Neither calculated nor measured, every value below is a machine-learned model's estimate of what the named method would find. Some random noise has been added.

When B on Si's site next to Li on Si's site in zinc-blende SiGe (F-43m, an ordered alloy) is treated with ML-predicted HSE06, the association energy for neutral pair from neutral constituents (positive if bound) is 0.46 eV.
Question: For Y on In's site next to interstitial Cr in zinc-blende InP (F-43m), what is the complex binding energy (energy cost of separating the pair) for neutral pair from neutral constituents in ML-predicted HSE06? Answer: 0.5 eV.
Result for C at an interstitial site held at a monovacancy with one In substituted in its first shell in diamond-cubic Ge (Fd-3m) (remark: all defects neutral), ML-predicted HSE06 level, interstitial-to-cluster binding energy: 4.3 eV.
As for a single Bi atom replacing Si at the interface of SiGe(100) with an overlayer of Cr (bcc) (remark: an idealized interface), the interface segregation energy (lowest-energy interface site minus semiconductor bulk site) with ML-predicted r2SCAN comes out at -0.6 eV.
Turning to the In(101)/Mo$_2$N(100) stack with B at an areal density of 6.0 nm^-2 between the layers (remark: not checked against measurements), the ML-predicted r2SCAN work of adhesion (energy per area to part the interface into relaxed surfaces, leaving the impurity where the energy is lower) amounts to 1.41 J/m2.
The table lists the ML-predicted r2SCAN segregation energy (dopant energy at the best interface site minus that inside the semiconductor) for the B interstitial at the interface of V$_5$Si$_3$ (relaxed from COD 1539602) on SiGe(110) (remark: an idealized interface) as about -3.6 eV.
This section concerns the Ni_i defect trapped by a vacancy decorated with four Sb on adjacent substitutional sites in diamond-cubic germanium (Fd$\bar{3}$m, no. 227) (remark: all defects neutral), whose binding energy of the added interstitial in ML-predicted HSE06 is 2.1 eV.
The ML-predicted HSE06 number for the Eb (neutral pair from neutral constituents, positive means attraction) of carbon at an interstitial site paired with substitutional carbon on the oxygen site in bixbyite In2O3 (Ia-3) is 3.1 eV.
The short answer is that the ML-predicted HSE06 sequential binding energy (energy with which the preformed neutral cluster holds one further neutral interstitial) for a dopant-vacancy complex of composition Sn4V in diamond cubic Si (Fd-3m) with interstitial Ru attached is about 1.89 eV.
The table lists the ML-predicted HSE06 pairing energy (energy released on pairing) for neutral defects for a defect pair of Fe at a substitutional site and an interstitial B atom in Ge (germanium) as about 2.4 eV.
Turning to Ir(111) on Sr-ended SrHfO$_3$(010) with 4.0 atoms of Ti per square nanometre trapped beneath the film (remark: this method failed a lab check: a work of adhesion's change between two substrates), the ML-predicted r2SCAN+rVV10 relaxed work of separation (cost per unit area of detaching the film, with the impurity on the more favourable face) amounts to 2.1 J/m2.
With ML-predicted r2SCAN, the interface segregation energy (lowest-energy interface site minus semiconductor bulk site) for the Pt_i defect located at the Si(100)/Er$_5$Si$_3$ boundary (remark: an idealized interface) is about -3.23 eV.
